Nb5Al3 (R3m)
functional: ML-DFT (r2SCAN)
formation energy: -0.3 eV/atom

rhombohedral Li4Sn2As2Cl3 (R-3m, #166)
functional: ML-DFT (r2SCAN)
formation energy: -1.3 eV/atom

Sb4I3ClF8 (P4mm)
functional: ML-r2SCAN+rVV10
formation energy: -1.8 eV/atom

triclinic Fe3Te4Pb3O18 (P-1, #2)
functional: ML-r2SCANh
formation energy: -1.3 eV/atom